Estimated by a model fitted to DFT

Formula, Method, Remark, Work of separation [J/m²]
CuAu (101)/BaF2 (110) interface, ML-r2SCAN+rVV10, this method failed a lab check: a work of adhesion's change between two substrates, 0.4
Ti2AlN (0001) covered by Zr2InN (0001), ML-r2SCAN+rVV10, -, 4.2